These calculated values have been blurred a little, so none is exact

approximate HSE06 gives Al on Sn's site next to Ta on Sn's site in rutile SnO2 a fixed-charge binding energy for Al_Sn(-1) + Ta_Sn(+1) → Al_Sn–Ta_Sn(0) of 0.84 eV.
approximate HSE06 predicts that the 1NN complex of a single Mn atom replacing Ga with Zn substituting for Ga in wurtzite GaN has a complex binding energy for total charge +1 of 0.5 eV.
approximate HSE06 gives interstitial H next to interstitial H in cubic Y2O3 (Ia-3) a pair binding energy (H_i(-1) + H_i(-1) → H_i–H_i(-2)) of -0.57 eV.
approximate HSE06 gives the H interstitial paired with the Al-on-Hf substitution at nearest-neighbour distance in HfZrO4 (Pc) (an ordered alloy) an energy lowering upon pairing, Al_Hf(0) + H_i(+1) → Al_Hf–H_i(+1) of 0.07 eV.